(40-1)-oriented monoclinic ZrSi2 surface [C2/m, No. 12] by ML-r2SCAN+rVV10 → E_vac − E_F 4.43 eV
(211)-oriented cubic ScAg surface [Pm-3m, No. 221] by ML-DFT-r2SCAN → E_vac − E_F 3.35 eV